Approximate values from a learned model (not simulated directly)

- cubic ScPt(110) grown on cubic RhSi(110): ML-r²SCAN+rVV10 (remark: this method failed a lab check) ideal work of separation 2.95 J/m²
- cubic Ag(110) grown on cubic TbNiSb(100): ML-r²SCAN+rVV10 (remark: this method failed a lab check) ideal work of separation 1.95 J/m²
- orthorhombic Sr2Si(100) grown on rhombohedral B(10-11): ML-r²SCAN+rVV10 (remark: this method failed a lab check) ideal work of separation 2.31 J/m²
- Pnma SrRuO3(010) on Pnma LaBO3(011): ML-r²SCAN+rVV10 (remark: this method failed a lab check) ideal work of separation 1.74 J/m²
- Fdd2 Sr3P4(110) on F-43m GaAs(100), fit 2: ML-r²SCAN+rVV10 (remark: this method failed a lab check) ideal work of separation 1.03 J/m²
- hexagonal YB2(10-11) grown on tetragonal AgInS2(101), fit 2: ML-r²SCAN+rVV10 (remark: this method failed a lab check) ideal work of separation 1.96 J/m²
- trigonal Rb2PtC2(11-20) grown on cubic PbSe(100): ML-r²SCAN+rVV10 (remark: this method failed a lab check) ideal work of separation 0.55 J/m²
- Pnma Co2Si(001) on P-1 HfZrO4(001) [baddeleyite (001)]: ML-r²SCAN+rVV10 (remark: this method failed a lab check) ideal work of separation 1.58 J/m²